Approximate values: calculated results with some random noise added.

If you need the conduction-band offset (HgI2 minus GaSe) for HgI2 on GaSe, approximate r2SCAN+rVV10 with HSE06 band edges gives -0.3 eV.
[approximate HSE] The pairing energy (neutral defects, isolated defects minus complex) for calcium replacing aluminum paired with carbon replacing oxygen (CaAl–CO) in sapphire (alumina) is 2.80 eV.
At the approximate HSE level, the metastable transition level ε(+1/0) measured down from the CBM for phosphorus replacing silicon paired with germanium replacing silicon (PSi–GeSi) in alpha-quartz silica (P3221, no. 154) is about 2.72 eV.
Density functional theory with approximate r²SCAN puts the strongest segregation energy for Ir alloyed with Rh (T = 800 K) at -0.18 eV.
With the approximate HSE functional, the energy difference ΔE (substitutional site in the 3rd Ge atomic plane minus main interfacial site) for Al in place of Ge or Si at the interface of Si0.5Ge0.5 on Ge(001) (1.55×10¹⁴ per cm²) (remark: the alloy is an ordered stand-in) works out to about -0.02 eV.
Turning to lanthanum replacing hafnium paired with boron replacing silicon (LaHf–BSi) in zircon-type hafnium silicate, the approximate HSE transition level ε(-1/-2) measured from the VBM amounts to about 2.04 eV.
With the approximate r2SCAN (Ansatz, on VASP's structure) functional, the electron barrier height shift for wide sample 4 of the Si/amorphous Ti0.50Si0.50 junction with Si replaced by B at site 1 of the film (coordination shell of 2 Ti and 4 Si) works out to about 0.04 eV.
In this work, the E_seg (relative to bulk GaN) for O substituting for N at the AlN/GaN(0001) heterointerface (2.85×10¹⁴ per cm²) at the approximate r²SCAN level is 0.16 eV.
